Rough figures, taken from calculations and perturbed at random.

Note on Al on Si's site next to La on Zr's site in ZrSiO4 (I41/amd) (remark: the host may rearrange around Al_Si–La_Zr(+1)): association energy ((Al$_\text{Si}$-La$_\text{Zr}$)$^{+1}$ formed from Al$_\text{Si}^{+1}$ + La$_\text{Zr}^{0}$, positive means attraction) with approximate HSE06 is about 0.97 eV.
We consider SnS on BiI3, for which the approximate r2SCAN+rVV10 with HSE06 band edges electron barrier from the bottom layer into the top layer is 1.56 eV.
Here the hole Schottky barrier for Bi$_2$Se$_3$ monolayer on an As(0001) electrode (remark: this method failed a lab check: a barrier's change between two contacts, against spectra) is given by approximate r2SCAN+rVV10 with HSE06 band edges as 1.8 eV.
Going by approximate r2SCAN, the (-1/0) defect level above the top of the valence band for the B–vacancy pair in Si (elemental silicon) should be 0.14 eV.
In this work, the association energy (neutral pair from neutral constituents, positive means attraction) for a pair made of Mg on the Si site and Sn on the Si site in α-quartz silicon(IV) oxide (P3$_2$21) (remark: the host may rearrange around Mg_Si–Sn_Si(0); the host may rearrange around Mg_Si(0)) at the approximate HSE06 level is about 1.51 eV.
As for a HfSSe/SnS$_2$ heterobilayer (remark: this method failed a lab check: barrier for holes), the hole barrier from the bottom layer into the top layer with approximate r2SCAN+rVV10 with HSE06 band edges comes out at about -1.44 eV.
